Estimates, from a fitted model

# ML-estimated C_11 [gigapascals]; ML-estimated bulk modulus K [GPa]; ML-estimated Youngs modulus [GPa]; ML-estimated volume per atom [Å³]
Co8O 268 180 209 11.0
Sr6PtO8 168 110 141 15.6
Cu0.08Mg0.92F2 (P4_2/mnm, #136) 142 100 132 10.9
Al0.69Sc0.31N 305 170 245 11.2
Si0.8Ni0.2 207 130 177 14.7
YDy3Br12 39.5 19 23.1 34
K7NbIn3Sb3As4 40.8 22 27.0 34
Au0.9Pd0.1 210 170 89 16.7